Surrogate-model predictions

| formula | symmetry | system | functional | result |
|---|---|---|---|---|
| diamond-cubic Ge | Fd-3m | complex of a vacancy left by a missing Ge atom and a single Na interstitial at nearest-neighbour separation | ML-estimated HSE06 | equilibrium binding energy at mid-gap 1.05 eV |
| quartz-type GeO2 | - | Cd_Ge-Mg_Ge pair | ML-estimated HSE06 | binding energy of the pair in charge state +1 2.21 eV |
| ZB GaAs | - | B on Ga's site next to F on As's site | ML-estimated HSE06 | fixed-charge binding energy (q = -2) 0.44 eV |
| 4H-SiC | - | B_Si substitution next to substitutional Sn on the C sublattice | ML-predicted HSE06 | pair binding energy at total charge +1 2.89 eV |
| monoclinic Ga2O3 | - | Mo_Ga-H_i pair | estimated HSE06 | binding energy (positive if they attract) (Fermi level at mid-gap) -0.32 eV |
| wurtzite AlN | P63mc | Ge on Al's site next to Sr on Al's site | estimated HSE06 | binding energy (positive if they attract) (Ge_Al(-1) + Sr_Al(-1) → Ge_Al–Sr_Al(-2)) -0.07 eV |
| monoclinic HfO2 | - | Hf monovacancy next to the As-on-Hf substitution | ML-predicted HSE06 | neutral-state association energy 2.46 eV |
| theta-Al2O3 | - | vacant Al site paired with K at a site normally held by Al at nearest-neighbour distance | surrogate HSE06 | pair binding energy (K_Al(-1) + v_Al(-1) → K_Al–v_Al(-2)) 1.87 eV |
| zinc-blende GaSb | - | W on Ga's site next to Zn on Ga's site | ML-predicted HSE06 | binding energy (positive if they attract) (Fermi level at the valence band's top) 0.23 eV |
| bulk hexagonal BN | - | Sn_B-Co_i complex | ML-predicted HSE06 | binding energy in the neutral charge state 3.14 eV |
| HfZrO4 | Pc | Be on Zr's site next to Na on Hf's site, an ordered alloy | ML-HSE06 | binding energy (positive if they attract) (Be_Zr(0) + Na_Hf(0) → Be_Zr–Na_Hf(0)) 1.86 eV |
| Si2N2O | Cmc21 | 1NN complex of a single F atom replacing O with substitutional O on the N site | ML-estimated HSE06 | neutral binding energy 3.13 eV |
| wurtzite ZnO | - | Zr on Zn's site next to interstitial K | surrogate HSE06 | binding energy of the +2 complex -0.89 eV |
| bixbyite Sc2O3 | - | nearest-neighbour pair of Na at an interstitial site and an extra C atom between lattice sites | ML-predicted HSE06 | binding energy associated with C_i(+4) + Na_i(+1) → C_i–Na_i(+5) -0.75 eV |
| α-quartz SiO2 | P3221 | interstitial H next to interstitial vanadium (V, which isn't a vacancy) | estimated HSE06 hybrid DFT | association energy (isolated defects minus complex) for (H_i–vanadium_i) (q = +3) from H_i (q = +1) + vanadium_i (q = +2) -1.65 eV |
| rutile SnO2 | P42/mnm | first-neighbour pair formed by C at a site normally held by O and the F-on-O substitution | ML-HSE06 | binding energy in the neutral charge state 1.46 eV |
| tetragonal SrTiO3 | - | Na replacing a Sr atom paired with substitutional S on the O sublattice | estimated HSE06 | energy lowering upon pairing, Na_Sr(-1) + S_O(+6) → Na_Sr–S_O(+5) 0.78 eV |